Crystal  Functional  Remark  n-type Schottky barrier [eV]
LaMg(100)/ZnTe(110)  ML-r2SCAN+rVV10 with HSE06 band edges  this method failed a lab check  0.91
Ir3Si(001)/Ag2SiS3(10-1)  ML-r2SCAN+rVV10 with HSE06 band edges  this method failed a lab check  1.34
TaP(001)/InGaP2(112) [zincblende (110)], fit 3  ML-r2SCAN+rVV10 with HSE06 band edges  this method failed a lab check  1.03
YMg(100)/FeGa3(111)  ML-r2SCAN+rVV10 with HSE06 band edges  this method failed a lab check  0.39
Bi2Ir2O7(100)/SiO2(001) [I-42d]  ML-r2SCAN+rVV10 with HSE06 band edges  this method failed a lab check  3.73
YNi2(110)/Cu2CdGeTe4(110)  ML-r2SCAN+rVV10 with HSE06 band edges  this method failed a lab check  0.20
NiGe(001)/Ca2V2O7(101), fit 2  ML-r2SCAN+rVV10 with HSE06 band edges  this method failed a lab check  0.64
ZrN(100)/Sr3SiO5(101)  ML-r2SCAN+rVV10 with HSE06 band edges  this method failed a lab check  1.35
Tb(0001)/PbI2(0001) [4H polytype]  ML-r2SCAN+rVV10 with HSE06 band edges  this method failed a lab check; 4f levels left out  0.46
Pm-3m ScAl3(110) on R-3c LaAlO3(11-20)  ML-r2SCAN+rVV10 with HSE06 band edges  this method failed a lab check  1.13
Im-3m V(110) on R3m MoS2(0001)  ML-r2SCAN+rVV10 with HSE06 band edges  this method failed a lab check  0.69
Pt(111)/CaAgP(10-10)  ML-r2SCAN+rVV10 with HSE06 band edges  this method failed a lab check  0.10
P63/mmc Dy(10-10) on I-42d CuGaS2(110)  ML-r2SCAN+rVV10 with HSE06 band edges  this method failed a lab check; 4f levels left out  0.74
ZrH2(101)/LiZnP(110)  ML-r2SCAN+rVV10 with HSE06 band edges  this method failed a lab check  0.70
I41md TaAs(001) on P-4m2 AlInAs2(001) [zincblende (100)]  ML-r2SCAN+rVV10 with HSE06 band edges  this method failed a lab check  0.64
Pnnm Pd2B(110) on F-43m CdS(100)  ML-r2SCAN+rVV10 with HSE06 band edges  this method failed a lab check  0.57
PtSe2(0001)/TiS3(10-1)  ML-r2SCAN+rVV10 with HSE06 band edges  this method failed a lab check  0.50
NbC(100)/MgSe2(100)  ML-r2SCAN+rVV10 with HSE06 band edges  this method failed a lab check  1.18
YNi2(110)/tetragonal BaTiO3(100)  ML-r2SCAN+rVV10 with HSE06 band edges  this method failed a lab check  0.10
ScS(100)/KNbO3(100)  ML-r2SCAN+rVV10 with HSE06 band edges  this method failed a lab check  -0.03
I4/mmm TiAl3(101) on R-3m Ba3V2O8(0001)  ML-r2SCAN+rVV10 with HSE06 band edges  this method failed a lab check  0.49
R-3m Pt3Te4(0001) on Pnnm FeSe2(010)  ML-r2SCAN+rVV10 with HSE06 band edges  this method failed a lab check  1.28
Fm-3m NbN(100) on R-3m Sb2Te2Se(0001)  ML-r2SCAN+rVV10 with HSE06 band edges  this method failed a lab check  -0.50
NiGe(101)/CeO2(110)  ML-r2SCAN+rVV10 with HSE06 band edges  this method failed a lab check  0.79